Estimates, from a fitted model

Columns: ML-estimated forbidden gap [electron volts]; ML-estimated H_V [GPa]; ML-estimated room-temperature thermal conductivity [W m⁻¹ K⁻¹]; ML-estimated θ_D [K]
InSe0.9Te0.1: 1.2 1.60 1.91 175
BaNd2MgSe5: 2.0 2.94 0.82 234
MgNiP2O7: 4.9 8.4 4.18 616
Mg2ZrS4 (I4/mmm): 2.6 3.05 2.23 346
Zr0.4C0.6N: 3.0 7.9 11.0 440
Pr2C4IN7: 3.5 4.61 3.60 301
K3Er3ZnCr2S10: 2.0 3.24 1.30 277
Lu0.15O4Tb0.85V: 3.6 6.7 7.0 416
Sr2YAg5S6: 2.0 1.55 0.58 235
Pb0.75Sn0.25In6Te10: 0.9 1.38 0.60 155
Zr1.2Ta0.8N3.03O0.12: 1.8 15.7 4.39 497
Ho2NiS4: 1.2 4.16 1.59 283
CsSn0.4Ge0.6Br3: 2.1 0.79 0.427 140
Zn0.7S0.9Ga0.1P0.3: 2.4 4.04 2.35 327
Cu0.78In0.19Ga0.81Se2: 1.5 2.86 2.83 245
BaCdSe2: 2.3 1.56 0.95 195
P0.98CrCl0.02O4: 3.5 14.2 7.6 663
Ca2GdTaO6: 4.8 7.6 2.33 456
In0.14Ga0.86N (F-43m): 2.8 14.1 30.7 571
Ba2Ni0.7Mn0.3TiO6: 1.6 8.2 2.29 423
Mg6Sc4Zn2Se5S9: 2.4 2.94 2.21 322
GeH3.92F0.08 (P212121): 7.7 1.10 3.83 207
MgZrS0.06Se2.94: 1.6 2.47 1.45 264
K2SiTe4I6O28: 3.6 4.17 1.34 271